formula  space group  system  theory  remark  result
I4/mmm Hf3Te2(001)/Fd-3m MgAl2O4(100)  -  -  ML-r2SCAN+rVV10  this method failed a lab check  work of separation (WoS) 0.50 J/m^2
KRh2Sb2  I4/mmm  -  ML-r2SCAN+rVV10  -  Drude plasma energy ħΩ_p 3.46 eV
Fe2As/AlN(000-1) Schottky junction  -  -  ML-DFT (r2SCAN)  -  interface energy 2.55 J/m^2
Y3RhO6  Cmc21  Y vacancy  ML-hybrid DFT (HSE06)  further charges may be stable  transition level ε(+/0) measured from the VBM 0.39 eV
amorphous Ge13Sb11Se52Te24  -  -  ML-r2SCAN+rVV10  a learned potential made the glass  density 4.88 g/cc
Ru3Sn on amorphous ZrO2  -  -  ML-DFT (r2SCAN)  a learned potential made the glass; this method failed a lab check  EWF 4.38 eV
ScZn  Cmcm  (010) surface  ML-DFT (r2SCAN)  -  surface energy per unit area 1.14 J/m^2
Fd-3m Si(111)/Pnma Nb2C(011)  -  -  ML-r2SCAN+rVV10  this method failed a lab check  work of separation (WoS) 3.40 J/m^2
Pd2Zr  Fd-3m  -  ML-DFT (r2SCAN)  -  electron-phonon resistivity at 300 K 51 μΩ-cm
CuGaMg2S4  I-42m  -  ML-DFT (r2SCAN)  -  static relative permittivity 7.6
interface of β-Al0.5In0.5GaO3 with β-Al0.25In0.25Ga1.5O3, pseudomorphic on β-In2O3(001)  -  -  an ML model of a dielectric-dependent hybrid+SOC  this method failed a lab check  ΔE_c (second layer relative to the first layer) -0.12 eV
Al3GaPd8Si  P1  (010) surface  ML-DFT (r2SCAN)  -  electron work function 4.67 eV